Estimates, from a fitted model

Columns: ML-estimated band-gap energy [electron-volts]; ML-estimated polycrystalline Young's modulus [GPa]; ML-estimated isotropic shear modulus [gigapascals]; ML-estimated thermal conductivity [W/(m K)]
V2GdSbO8: 2.12 120 48.9 2.9
NbGd3Te7: 0.37 69 27.8 0.8
NaP0.2Ta0.8N2: 2.30 190 80 3.9
Cs2NbAg0.9Cu0.1Se4: 2.09 19 7.3 0.57
CoCdF4: 5.10 90 33.1 2.4
Hg4Ga5AgSe12: 1.50 49 18.6 0.72
Bi3CdRbO6: 2.69 59 22.6 0.9
MoLiAs2O8: 3.11 78 31.7 3.0
Pd3BaO4: 0.41 130 51 5.3
La0.1Y0.9WN3: 1.68 170 69 4.8
NaBiO1.66Se0.34: 1.64 60 24.0 1.0
SrSe4Pd3: 0.51 68 25.9 1.8
MgCdSn0.6Si1.4P4: 2.07 90 34.7 6.0
TlBr3: 2.18 15 5.7 0.43
FeBi2VCl14: 1.96 19 7.1 0.68
Cu2HgBr0.4I3.6: 1.99 25 9.5 0.70